The following values are all machine-learning estimates of the named functional's results, rather than calculations or measurements. Some random noise has been added.

ML-estimated HSE06 puts the binding energy (energy released when two neutral defects form a neutral pair) for H substituting for O and an extra Ti atom between lattice sites in adjacent positions in the wurtzite ZnO lattice at 0.9 eV.
Note that the ML-estimated HSE06 complex binding energy (sum of the two neutral formation energies minus that of the neutral pair) for the O adatom as a nearest neighbour of a single Ni adatom in monolayer MoSe2 is 1.5 eV.
Based on ML-estimated HSE06, the pairwise binding energy for GeO2 (P42/mnm) containing one Ag atom in an interstitial position and Pd substituting for Ge as nearest neighbours (remark: all defects neutral) is estimated at 3.05 eV.
The ML-estimated HSE06 defect-pair binding energy for Ag substituting for Si and Cl occupying one O site side by side in hafnon, HfSiO4 (remark: all defects neutral) is 6.2 eV.
The ML-estimated HSE06 prediction for the neutral complex binding energy of one N atom in an interstitial position in the first coordination shell of a single Br atom replacing O in α-quartz SiO2 is 3.0 eV.
For a system consisting of monoclinic ZrO2 with the Bi-on-Zr substitution sitting right next to the As-on-O substitution (remark: all defects neutral), the ML-estimated HSE06 pairwise binding energy is 4.0 eV.
At the ML-estimated HSE06 level, the binding energy (separated minus paired, all defects neutral) for the nearest-neighbour configuration of a single Bi atom replacing C and Ti on the Si sublattice in 4H-SiC is 2.0 eV.
For ZnO with Sb at a site normally held by O sitting right next to the P_O substitutional defect, the neutral-state binding energy expected from ML-estimated HSE06 is 0.9 eV.
The predicted neutral-pair binding energy (positive when the pair is more stable than its separate neutral parts) for the nearest-neighbour pair of an extra W atom between lattice sites and Hf at a site normally held by Ga in zinc-blende GaSb, using ML-estimated HSE06, is 1.20 eV.
For the association energy (energy released on pairing, with all species neutral) of one As atom in place of a host O atom immediately neighbouring Sr substituting for La in La2O3, ML-estimated HSE06 yields 0.34 eV.
For the pair binding energy (energy of the isolated neutral defects minus that of the neutral pair) for the first-neighbour pair formed by Mg on the Ga sublattice and S at a site normally held by Sb in GaSb, the ML-estimated HSE06 value is about 1.78 eV.
Note on a pair of adjacent defects in BN (F-43m) comprising the Zn_i defect and the Al_B substitutional defect: neutral-pair binding energy (positive when the pair is more stable than its separate neutral parts) with ML-estimated HSE06 is 1.0 eV.
The predicted binding energy (cost of moving the two defects far apart, all species neutral) for a complex of one S atom in place of a host O atom and Ba at a site normally held by Ti at nearest-neighbour separation in anatase TiO2, using ML-estimated HSE06, is about 0.6 eV.
The ML-estimated HSE06 number for the binding energy (neutral pair relative to its separate neutral parts, positive if bound) of zircon, ZrSiO4 with a single O interstitial sitting right next to the Se_O substitutional defect is 0.9 eV.
In this work, the pair binding energy for the first-neighbour pair formed by C occupying one Al site and N on the O sublattice in θ-Al2O3 (remark: all defects neutral) at the ML-estimated HSE06 level is 5.1 eV.
